Machine-learning estimates, not calculations

| Crystal | Functional | Remark | Result |
|---|---|---|---|
| CuTe(001) (Pmmn) on top of SrY2O4(101) (Pnma) | ML-r2SCAN+rVV10 | this method failed a lab check: work of separation | interface separation energy 0.3 J m⁻² |
| Fm-3m AgCl(110) on Pm-3m KHgF3(110) | ML-r2SCAN+rVV10 | - | interface separation energy 0.6 J m⁻² |
| Ag(100) (Fm-3m) on top of PtGe(001) (Pnma) | ML-r2SCAN+rVV10 | - | interface separation energy 2 J m⁻² |
| CuRhO2(10-14) (R-3m) on top of SiC(110) (F-43m) | ML-r2SCAN+rVV10 | - | interface separation energy 4.1 J m⁻² |
| Ag2SO4(011) (Fddd) on top of Gd3BiO3(100) (C2/m) | ML-r2SCAN+rVV10 | - | interface separation energy 1.8 J m⁻² |
| Sc(0001) deposited on Zr-terminated SrZrO3(101) (orthorhombic perovskite structure) | ML-r2SCAN+rVV10 | this method failed a lab check: a work of adhesion's change between two substrates | work of interfacial separation per unit area 2 J m⁻² |
| Cu2GeTe3(101) (Imm2) on top of V3Sn(111) (Pm-3n) | ML-r2SCAN+rVV10 | - | interface separation energy 3.2 J m⁻² |
| Mg(10-10) (P63/mmc) on top of AlAs(111)A (F-43m) | ML-r2SCAN+rVV10 | this method failed a lab check: work of separation | interface separation energy 1 J m⁻² |
| Pd13Te3(111) (Fd-3m) on top of Ti6O(0001) (P-31c) | ML-r2SCAN+rVV10 | - | interface separation energy 4.5 J m⁻² |
| Ibam V6Si5(011) on Im-3m Na(110) | ML-r2SCAN+rVV10 | - | interface separation energy 1.2 J m⁻² |
| BaBiO3(010) (C2/m) on top of ZrO2(100) (P42/nmc) | ML-r2SCAN+rVV10 | - | interface separation energy 1.9 J m⁻² |
| P63/m Nb3S4(10-10) on P-3m1 HfTe2(0001) | ML-r2SCAN+rVV10 | - | interface separation energy 0.9 J m⁻² |
| MnIr(110) (P4/mmm) on top of SnS2(0001) (P-3m1) | ML-r2SCAN+rVV10 | this method failed a lab check: work of separation | interface separation energy 2.5 J m⁻² |
| YGe3(010) (Cmcm) on top of AlInAs2(100) (P-4m2) [zincblende (110)] | ML-r2SCAN+rVV10 | this method failed a lab check: work of separation | interface separation energy 1.5 J m⁻² |
| CuAl2(101) (I4/mcm) on top of ZrOS(110) (P213) | ML-r2SCAN+rVV10 | this method failed a lab check: work of separation | interface separation energy 1.2 J m⁻² |
| Hf5Si3(10-10) (P63/mcm) on top of LaRh2(100) (Fd-3m) | ML-r2SCAN+rVV10 | - | interface separation energy 4 J m⁻² |
| TmIn3(110) (Pm-3m) on top of Rb3AuO(110) (Pm-3m) | ML-r2SCAN+rVV10 | this method failed a lab check: work of separation | interface separation energy 1 J m⁻² |
| V(100) (Im-3m) on top of InSe(0001) (R3m) | ML-r2SCAN+rVV10 | this method failed a lab check: work of separation | interface separation energy 1.8 J m⁻² |
| Fm-3m KH(100) on P4/nmm LaOCl(001) | ML-r2SCAN+rVV10 | - | interface separation energy 0.3 J m⁻² |
| PdAs2(111) (Pa-3) on top of Ti(0001) (P63/mmc) | ML-r2SCAN+rVV10 | - | interface separation energy 3.9 J m⁻² |
| LaZn5(11-21) (P6/mmm) on top of TeO2(101) (P41212) | ML-r2SCAN+rVV10 | this method failed a lab check: work of separation | interface separation energy 2.2 J m⁻² |
| C2/c SrSiO3(10-1) on Pnma CuSbS2(001) | ML-r2SCAN+rVV10 | - | interface separation energy 0.5 J m⁻² |
| Fm-3m NbN(100) on Immm V3B4(001) | ML-r2SCAN+rVV10 | - | interface separation energy 5.9 J m⁻² |
| SnWO4(010) (Pnna) on top of AlP(110) (F-43m) | ML-r2SCAN+rVV10 | - | interface separation energy 0.6 J m⁻² |